These calculated values have been blurred a little, so none is exact

Crystal; Case; Theory; Result
GaN; Sn_Ga–As_N center; approximate HSE06; binding energy of the complex (energy released on pairing) for As_N^{×} + Sn_Ga^{•} ⇌ (As_N–Sn_Ga)^{•} 0.03 eV
4H-SiC; O_i–P_Si center; approximate HSE06; binding energy of the complex (energy released on pairing) for Fermi energy at the valence band edge -0.02 eV